Estimated by a model fitted to DFT

Crystal	Symmetry	Case	Theory	Remark	-1/-3 level, VBM-referenced [eV]
monoclinic HfO2	P21/c	iodine atom occupying an oxygen site next to a V_Hf vacancy	ML-HSE06	shallow levels aren't counted	2.79